Approximate values from a learned model for possibly hypothetical materials (not first-principles results)

With ML-DFT-HSE06, we obtain for In on the S site in indium sulphide (Pbcn) (remark: further charges may be stable) a (+/0) level relative to the valence band maximum of 1.64 eV.
Calculations on a Cl atom occupying a S lattice site in KNdS2 (R-3m) with ML-DFT-HSE06 (remark: further charges may be stable; 4f levels left out) yield a (+/0) level relative to the valence band maximum of 3.08 eV.